Estimates, from a fitted model

# ML-estimated volume per atom [Å³]
BaLi₂ZrS₄ = 22
Sb3B4Pt9 = 14.8
K₃CrO₃F₃ = 16.4
Cs3V5O14 = 17.5
Sb₂Si₄O₅F₁₂ = 15.1
SrTmAgS₃ = 23
CrS2 = 16.6
triclinic CsBi₂Br₇ (#2) = 36
CaSnF = 22
PtHoTe₂ = 26
BaPF₇ = 13.8
BH₄C₆Se₀.₄O₀.₆N₂F₃ = 11.2
GdH₂V₄O₆ = 9.8
Al₂B₃₆Ti₃Tm₃ = 8.7
NaNbGeSe₅ = 25
Er0.9Ho0.1 (P63/mmc) = 30